Output of a DFT surrogate

## cubic ordered Mg0.75Hg0.25Te (P-43m), (110) surface plane, from the bulk band edges
ML-DFT-r2SCAN results
VBM depth below vacuum: 5.90 eV